{"formula": "SrCuSbOSe₂", "sg": "#11", "case": "La on the Sr site (La_{Sr}), in the growth limit that most favours this defect", "xc": "ML-r2SCAN with HSE06 band edges", "remark": "further charges may be stable", "E_form (EF at midgap) [eV]": 0.6}
{"formula": "AlSc/Al₂O₃ interface", "xc": "ML-r2SCAN", "remark": "a learned potential made the glass", "unrelaxed interfacial separation energy per unit area [J/m2]": 2.9}